Crystal & Space group & System & Theory & Surface energy [J/m2] \\
\hline
Nb$_2$MoBIr$_2$ & P-6m2 & (11-20) slab & ML-DFT-r2SCAN & 2.72 \\